Surrogate-model predictions for known or invented materials:

tetragonal Na$_{2}$Li$_{2}$TiSe$_{4}$ [I$\bar{4}$2m, tetragonal] by ML-r²SCAN+rVV10 shifted to the HSE06 gap -> energy at which direct absorption first reaches 10 per micrometre 3.43 eV
Cs2Zn3S4 [Ibam] by ML-r²SCAN+rVV10 shifted to the HSE06 gap -> energy at which direct absorption first reaches 10 per micrometre 4.75 eV
monoclinic Mn$_{3}$Cr$_{3}$O$_{8}$ [C2/m, monoclinic] by ML-r²SCAN+U shifted to the HSE06 gap -> energy at which direct absorption first reaches 10 per micrometre 3.50 eV
monoclinic K$_{7}$Cu$_{2}$PbBr$_{8}$Cl$_{6}$ [P2$_{1}$/c, monoclinic] by ML-r²SCAN+U+rVV10 shifted to the HSE06 gap -> energy at which direct absorption first reaches 10 per micrometre 1.53 eV
monoclinic Y$_{3}$BiSe$_{6}$ [C2, monoclinic] by ML-r²SCAN shifted to the HSE06 gap+SOC -> energy at which direct absorption first reaches 10 per micrometre 2.21 eV
monoclinic Mg$_{2}$YTaO$_{6}$ [C2/m, monoclinic] by ML-r²SCAN shifted to the HSE06 gap -> energy at which direct absorption first reaches 10 per micrometre 6.15 eV
orthorhombic KSnCl$_{3}$ [Pna2$_{1}$, orthorhombic] by ML-r²SCAN+rVV10 shifted to the HSE06 gap -> energy at which direct absorption first reaches 10 per micrometre 4.00 eV
monoclinic RbInTe [C2/m, monoclinic] by ML-r²SCAN+rVV10 shifted to the HSE06 gap -> energy at which direct absorption first reaches 10 per micrometre 1.82 eV
N2TeSe2 [C2/m] by ML-r²SCAN+rVV10 shifted to the HSE06 gap -> energy at which direct absorption first reaches 10 per micrometre 1.80 eV
orthorhombic Cs$_{2}$ZrAg$_{2}$Te$_{4}$ [C222, orthorhombic] by ML-r²SCAN+rVV10 shifted to the HSE06 gap -> energy at which direct absorption first reaches 10 per micrometre 2.86 eV
CsBi3O4Cl2 [Amm2] by ML-r²SCAN shifted to the HSE06 gap+SOC -> energy at which direct absorption first reaches 10 per micrometre 3.89 eV
K2PbCl4 [I4/mmm] by ML-r²SCAN shifted to the HSE06 gap+SOC -> energy at which direct absorption first reaches 10 per micrometre 3.51 eV
orthorhombic S$_{3}$H$_{9}$N$_{3}$O$_{2}$ [P2$_{1}$2$_{1}$2$_{1}$, orthorhombic] by ML-r²SCAN+rVV10 shifted to the HSE06 gap -> energy at which direct absorption first reaches 10 per micrometre 5.44 eV
Na2MgTeS [P3m1] by ML-r²SCAN+rVV10 shifted to the HSE06 gap -> energy at which direct absorption first reaches 10 per micrometre 4.07 eV
triclinic Cs$_{3}$Li$_{3}$Mg$_{9}$Re$_{2}$H$_{26}$ [P1, triclinic] by ML-r²SCAN shifted to the HSE06 gap -> energy at which direct absorption first reaches 10 per micrometre 4.52 eV
orthorhombic Cd$_{2}$CuS$_{3}$O$_{12}$ [Cmcm, orthorhombic] by ML-r²SCAN+U shifted to the HSE06 gap -> energy at which direct absorption first reaches 10 per micrometre 5.03 eV
cubic K$_{3}$Li$_{3}$In$_{2}$F$_{12}$ [Ia$\bar{3}$d, cubic] by ML-r²SCAN shifted to the HSE06 gap -> energy at which direct absorption first reaches 10 per micrometre 8.58 eV
tetragonal Ga$_{2}$MoSF$_{5}$ [P$\bar{4}$2$_{1}$m, tetragonal] by ML-r²SCAN+U shifted to the HSE06 gap -> energy at which direct absorption first reaches 10 per micrometre 3.73 eV
orthorhombic NdLuSc$_{2}$O$_{6}$ [Ibca, orthorhombic] by ML-r²SCAN shifted to the HSE06 gap -> energy at which direct absorption first reaches 10 per micrometre 6.14 eV
cubic Fr$_{2}$NbCl$_{6}$ [Fm$\bar{3}$m, cubic] by ML-r²SCAN+rVV10 shifted to the HSE06 gap -> energy at which direct absorption first reaches 10 per micrometre 2.71 eV
C9H3TbO6 [P-1] by ML-r²SCAN+rVV10 shifted to the HSE06 gap -> energy at which direct absorption first reaches 10 per micrometre 4.29 eV
rhombohedral Na$_{3}$InF$_{6}$ [R$\bar{3}$, rhombohedral] by ML-r²SCAN+rVV10 shifted to the HSE06 gap -> energy at which direct absorption first reaches 10 per micrometre 8.27 eV
monoclinic Ca$_{2}$Mn$_{2}$O$_{7}$ [C2/m, monoclinic] by ML-r²SCAN+U shifted to the HSE06 gap -> energy at which direct absorption first reaches 10 per micrometre 3.52 eV
rhombohedral K$_{4}$La$_{3}$BiO$_{8}$ [R$\bar{3}$m, rhombohedral] by ML-r²SCAN shifted to the HSE06 gap -> energy at which direct absorption first reaches 10 per micrometre 4.66 eV